La3Ti4Nb4GaO24 in C2/m by ML-r2SCAN meta-GGA => predicted band gap 2.58 eV